Cu10Sc2Sb4Te13 (I-42m) was studied in ML-r2SCAN shifted to the HSE06 gap, where its index of refraction for c-polarized light (589 nm) equals 4.18.
Within ML-r2SCAN shifted to the HSE06 gap, Na8Li4Hf3F24 (P21/c) is found to have an index of refraction for c-polarized light (589 nm) of 1.43.
Ag2ScInS4 (I-4) was studied in ML-r2SCAN+rVV10 shifted to the HSE06 gap, where its index of refraction for c-polarized light (589 nm) equals 2.58.
antimony sulfochloride (Pnma) was studied in ML-r2SCAN+rVV10 shifted to the HSE06 gap, where its index of refraction for c-polarized light (589 nm) equals 2.91.